# Surrogate-model predictions for real and hypothetical materials (not calculations)

## LiAlTa2O5 [P-6c2], temperature: 300
ML-r2SCAN results
isotope-pure κ<sub>ph</sub> at room temperature, averaged over directions (BTE, r2SCAN): 16 W m⁻¹ K⁻¹

## C<sub>26</sub>H<sub>26</sub>S<sub>2</sub> [P-1, triclinic]
ML-r2SCAN results
isotope-pure κ<sub>ph</sub> at room temperature, averaged over directions (BTE, r2SCAN): 1.7 W m⁻¹ K⁻¹

## spinel mercury chromite, T/K = 300
ML-r²SCAN+U results
monoisotopic lattice thermal conductivity: 9 W m⁻¹ K⁻¹

## K<sub>3</sub>Sc<sub>3</sub>S<sub>7</sub> [P1, triclinic], T/K = 300
ML-r²SCAN+rVV10 results
monoisotopic lattice thermal conductivity: 1.4 W m⁻¹ K⁻¹

## Na<sub>3</sub>Y<sub>4</sub>NpIn<sub>2</sub>S<sub>10</sub> [P2<sub>1</sub>, monoclinic], temperature: 300
ML-r2SCAN results
isotope-pure κ<sub>ph</sub> at room temperature, averaged over directions (BTE, r2SCAN): 1.0 W m⁻¹ K⁻¹

## CeSi<sub>7</sub>O<sub>16</sub> [P1, triclinic]
ML-r2SCAN results
isotope-pure κ<sub>ph</sub> at room temperature, averaged over directions (BTE, r2SCAN): 2.4 W m⁻¹ K⁻¹

## Si3N4 [I-43d], temperature: 300
ML-r2SCAN results
isotope-pure κ<sub>ph</sub> at room temperature, averaged over directions (BTE, r2SCAN): 196 W m⁻¹ K⁻¹

## Sr3Ga2As2WO12 [P1], at 300 K
ML-r2SCAN results
monoisotopic lattice thermal conductivity: 1.8 W m⁻¹ K⁻¹

## Rb2HfSnAs2Se2 [R3m], temperature: 300
ML-r2SCAN results
isotope-pure κ<sub>ph</sub> at room temperature, averaged over directions (BTE, r2SCAN): 1.7 W m⁻¹ K⁻¹

## Yb<sub>3</sub>LaO<sub>6</sub> [Ia-3, cubic], temperature: 300
ML-r2SCAN results
isotope-pure κ<sub>ph</sub> at room temperature, averaged over directions (BTE, r2SCAN): 7 W m⁻¹ K⁻¹

## MgGa2Se3S [P1], at 300 K
ML-r2SCAN results
monoisotopic lattice thermal conductivity: 8 W m⁻¹ K⁻¹

## ordered Mg<sub>0.5</sub>Cd<sub>0.5</sub>S [Pmn2<sub>1</sub>, orthorhombic]
ML-r²SCAN+rVV10 results
isotope-pure κ<sub>ph</sub> at room temperature, averaged over directions (BTE, r2SCAN): 8 W m⁻¹ K⁻¹

## NaHfZrBiO6 [P-1], at 300 K
ML-r2SCAN results
monoisotopic lattice thermal conductivity: 1.7 W m⁻¹ K⁻¹

## GeVF4 [Pmn21], at 300 K
ML-r²SCAN+U results
monoisotopic lattice thermal conductivity: 2.3 W m⁻¹ K⁻¹

## AgSiSe [P2<sub>1</sub>/c, monoclinic], T/K = 300
ML-r2SCAN results
monoisotopic lattice thermal conductivity: 0.9 W m⁻¹ K⁻¹

## InCu<sub>3</sub>Rh<sub>2</sub>Se<sub>6</sub> [P1, triclinic], temperature: 300
ML-r2SCAN results
isotope-pure κ<sub>ph</sub> at room temperature, averaged over directions (BTE, r2SCAN): 5 W m⁻¹ K⁻¹

## Na3ErPdRh4S11 [Pnma], temperature: 300
ML-r²SCAN+rVV10 results
isotope-pure κ<sub>ph</sub> at room temperature, averaged over directions (BTE, r2SCAN): 3 W m⁻¹ K⁻¹

## MgCd2Te3 [Cmc21], temperature: 300
ML-r2SCAN results
isotope-pure κ<sub>ph</sub> at room temperature, averaged over directions (BTE, r2SCAN): 4 W m⁻¹ K⁻¹

## GaSnMoO<sub>6</sub> [P4<sub>2</sub>nm, tetragonal], T/K = 300
ML-r²SCAN+U results
monoisotopic lattice thermal conductivity: 14 W m⁻¹ K⁻¹

## TlAu(IO<sub>3</sub>)<sub>4</sub> [Cm, monoclinic], T/K = 300
ML-r2SCAN results
monoisotopic lattice thermal conductivity: 0.8 W m⁻¹ K⁻¹

## In6IrO12 [R-3], at 300 K
ML-r2SCAN results
monoisotopic lattice thermal conductivity: 4 W m⁻¹ K⁻¹

## Hf2O(VO4)2 [Cmce], at 300 K
ML-r2SCAN results
monoisotopic lattice thermal conductivity: 3 W m⁻¹ K⁻¹

## La<sub>7</sub>Zn<sub>4</sub>Co<sub>4</sub>Au<sub>3</sub>O<sub>25</sub> [Im-3, cubic], T/K = 300
ML-r²SCAN+U results
monoisotopic lattice thermal conductivity: 4 W m⁻¹ K⁻¹

## Sr<sub>3</sub>CaPdO<sub>6</sub> [R-3c, rhombohedral], T/K = 300
ML-r2SCAN results
monoisotopic lattice thermal conductivity: 6 W m⁻¹ K⁻¹